Estimated by a model fitted to DFT

| Compound | Space group | System | Theory | Result |
|---|---|---|---|---|
| InGaZnO4 | P2/m | Al_Ga substitutional defect adjacent to a single K atom replacing In, an ordered alloy | estimated HSE06 | neutral binding energy 0.13 eV |
| zinc-blende SiGe | - | arsenic replacing a germanium atom paired with a hydrogen interstitial, an ordered alloy | estimated HSE06 | binding energy of the 0 complex 0.65 eV |